Surrogate-model predictions

crystal	symmetry	system	functional	remark	result
HfO2	Pca21	Si on the O site paired with interstitial K	ML-HSE06	shallow levels aren't counted	transition level for +1/-1 relative to the VBM 3.23 eV
diamond cubic Si	Fd-3m	one Pd atom in place of a host Si atom as a nearest neighbour of a single Au atom replacing Si	ML-HSE06	shallow levels aren't counted	thermodynamic charge transition level (0/-1) from the valence band 0.6 eV
hexagonal La2O3	P-3m1	C on O's site next to interstitial vanadium (V, which isn't a vacancy)	ML-estimated HSE06	shallow levels aren't counted	transition level above valence band (-1/-2) 4.76 eV
β-Si3N4	-	Ag in place of one Si atom next to an Al_Si substitution	surrogate HSE06	shallow levels aren't counted	-1/-2 charge-state transition energy above the VBM 1.54 eV